Estimates, from a fitted model

Columns: ML-estimated ionization potential I_p [electron volts]; ML-estimated band gap E_g [electron-volts]; ML-estimated total thermal conductivity [W/(m K)]; ML-estimated bulk modulus [GPa]; ML-estimated melting point [kelvins]
K₂CdI₄: 6.5 3.6 0.491 11.1 678
Cu₃ScS₃: 5.1 1.1 1.46 84 1389
Na₂ErICl₄: 7.6 5.1 0.86 17.3 848
Rb₃Bi₂Cl₉: 7.1 3.0 0.375 15.3 848
Sr0.99Ce0.01TiO3: 7.1 3.2 9.1 171 2308
Ba₄Mg₅P₆: 3.8 1.7 2.29 45.0 1677
NiGeSe₃ (space group C2/m): 5.9 1.1 3.84 36.4 1076
CH₆NGeI₃: 5.5 1.6 1.11 10.7 493
Tl₆OBr₄: 6.1 2.2 0.341 18.4 629
ZrS0.16Se1.84: 6.2 1.1 4.16 37.0 1551
MgSnP₂ (space group I4̄2d): 5.7 1.9 8.0 63 1187
Zn₁.₂Sn₀.₈N₂: 5.5 1.5 23.2 141 1623
Tl₁.₉In₀.₁NaMoF₆ (space group Fm3̄m): 4.9 2.8 0.99 47.3 961
Zn₀.₉₆Sn₁.₀₄N₂: 6.0 1.3 32.2 135 1642
Ba₆Zn₆ZrO₁₄: 5.2 3.9 1.36 97 1831